As for TaTlS₂.₈₂O₀.₁₈, its ML-estimated band gap is 0.59 eV.
The ML-estimated Debye temperature of Co₂KSb₂ is generally given as 204 kelvin.
Gd₂Li₂O₁₄Si₅ features an ML-estimated volume per atom of 11.13 Å³.
<!-- SnZrS₂.₉₄Se₀.₀₆ ML-estimated band-gap energy: 0.8 electronvolts -->